Learned estimates of DFT results for possibly hypothetical materials

molybdenum, single nickel impurity atom by ML-r2SCAN -> enthalpy of dissolution of the solute from its elemental form 0.9 eV
ordered Sr$_{1.5}$Ca$_{1.5}$Te$_3$N$_8$ (P4/nmm, tetragonal) by ML-HSE06 -> estimated energy band gap 1.4 eV
ZrTeSe$_2$ (P2$_1$/m, monoclinic) by ML-r2SCAN+rVV10 -> m$_h$* 0.4 m₀
Mg$_3$Ni$_6$GaGe$_2$ (R-3m, rhombohedral), Ni vacancy diffusion, path: the easiest by ML-r2SCAN on a learned potential's paths -> migration barrier 1.2 eV
Lu$_8$AlB$_{18}$ (P6/mmm, hexagonal) by ML-r2SCAN -> bulk modulus K 179 GPa
ordered BeGe$_{0.5}$Si$_{0.5}$N$_2$ (Pmn2$_1$, orthorhombic) by ML-r2SCAN -> m$_e$* 0.5 m₀
monoclinic Al$_2$O$_3$ (100) on a rhombohedral Bi$_2$Te$_2$S (0001) substrate by ML-r2SCAN+rVV10 (remark: this method failed a lab check) -> work of separation W$_{sep}$ 0.3 J m⁻²
ordered Cs$_{1.5}$K$_{0.5}$Se (P-4m2, tetragonal) by ML-r2SCAN+rVV10 -> ΔE$_f$ -1.3 eV per atom
zirconium orthosilicate (I4$_1$/amd, tetragonal), neutral O-site vacancy (VO), O-rich by ML-HSE06 -> defect formation energy 5.9 eV
cubic BaO (100)/cubic Ge (100) interface, coincidence cell 2 by ML-r2SCAN+rVV10 with HSE06 band edges -> E$_v$(BaO) - E$_v$(Ge) -2.7 eV
TaV$_2$/Ge (100) Schottky junction by ML-r2SCAN -> interface energy 0.4 J m⁻²
NaBa$_2$PaSe$_5$ (Immm, orthorhombic) by ML-HSE06 -> estimated energy band gap 1.8 eV
Sr$_2$Si$_2$WO$_9$ (I-4m2, tetragonal) by ML-HSE06 -> ε$_{inf}$ 3.0
CaPdGe$_2$(1 0 1) (Cmcm, orthorhombic) by ML-r2SCAN -> WF 3.9 eV
chalcopyrite CdSiSb$_2$, Sb-site Te (TeSb), in the growth that favours it most by ML-r2SCAN+rVV10 with HSE06 band edges (remark: further charges may be stable) -> ΔH$_f$ (E$_F$ = E$_{VBM}$ + E$_g$/2) 1.0 eV
α-Ti$_3$SiC$_2$ (0001) on a wolframite InNbO$_4$ (110) substrate by ML-r2SCAN+rVV10 (remark: this method failed a lab check) -> work of separation W$_{sep}$ 3.9 J m⁻²